Estimates, from a fitted model

For each compound: ML-estimated Debye temperature [kelvin]; ML-estimated bulk modulus K [GPa]
EuNi2Sb2 (I4/mmm) = 210 69
LiCaSi3 = 447 59
AuPt3Sr = 229 146
IF3 = 174 13.5
Pd3Tl2Se4 = 152 35.6
BiFePd = 178 102
BeMg2As2 = 383 58
EuMn1.97Ni0.03Sb2 = 219 38.6